ML estimates for real and hypothetical materials.

crystal & symmetry & case & method & result \\
\hline
barium metatantalate & C2/m & T/K = 300 & ML-DFT-r2SCAN & lattice thermal conductivity without isotope scattering 4.5 W/m-K \\
RaGaRhSe4 & P4/nbm & - & ML-DFT-HSE06 & estimated electronic band gap 1.69 eV \\